Estimates, from a fitted model

ML-estimated a lattice parameter [Å]:
Sm4InPt (F-43m) | 10.98
LaNd2O2 (I4/mmm) | 4.200
Cs2AlBr6 (I41/amd) | 10.55
Rb3Ti2Cl9 (P63/mmc) | 7.35
Mg0.75Sr2.25P2O8 (R-3m) | 6.232
K8SnP4 (Fd-3m) | 10.48
ZnFe1.75Ga0.25O4 (Fd-3m) | 8.51
CBr3 (P63/m) | 7.65
RuVF6 (Fm-3m) | 5.722
ordered MgSe0.5S0.5 (P63mc) | 4.033
TiN0.95O0.05 (Fm-3m) | 4.481
MgGa2Te4 (I-4) | 6.149
SrPb2C2O6F2 (R-3m) | 5.120
CaRu4Si12 (Im-3) | 7.59
Ga5Mo4 (I4/mmm) | 7.99
InBr3Mo3Cl4 (P31c) | 12.13
Zn0.35Cu0.65Fe2O4 (Fd-3m) | 8.88
Co6.4Fe2.6Se8 (Fm-3m) | 6.38
YbO4 (P4/mbm) | 6.100
KMgCl3 (P63/mmc) | 6.51
Sr0.08Ca0.92F0.92I2 (P63/mmc) | 5.160
BaTi0.9V0.1O2.82H0.1 (Pm-3m) | 4.229
Cd2CuTe0.13W0.87S6 (I4/m) | 9.24
K4Li2CuGe2O8 (P42/mnm) | 7.98
Rb2Sr2Se3O12 (P213) | 8.67
SmCTi3 (Pm-3m) | 4.420
NdTlS2 (R-3m) | 4.125
Au2MgYb (Fm-3m) | 6.239
La2Ti2Se2O5 (I4/mmm) | 3.922
K3H24FeCl6S12 (R-3c) | 11.38
Mo0.948Al0.954Si0.2196Ge0.8784 (P6222) | 5.355
LiBrO3 (P63) | 5.762